EuCo2As2 (I-42m)
functional: ML-r2SCAN
phonon free energy Fph(298 K): -22 meV per atom

Ti2Mg (P63/mmc)
functional: ML-r2SCAN
phonon free energy Fph(298 K): -2 meV per atom

GaY2SbO7 (Imma, no. 74)
functional: ML-r²SCAN+U
phonon free energy Fph(298 K): 42 meV per atom

BaMg2(AsO4)2 (R-3)
functional: ML-r2SCAN
phonon free energy Fph(298 K): 46 meV per atom

Sc2ZnS4 thiospinel
functional: ML-r2SCAN
phonon free energy Fph(298 K): 2 meV per atom

TiMgHfO5 (P21/c, no. 14)
functional: ML-r2SCAN
phonon free energy Fph(298 K): 48 meV per atom

KAs4O6N3 (P6/mmm, no. 191)
functional: ML-r2SCAN
phonon free energy Fph(298 K): 34 meV per atom

Mn2As6Ir (P42, no. 77)
functional: ML-r2SCAN
phonon free energy Fph(298 K): -19 meV per atom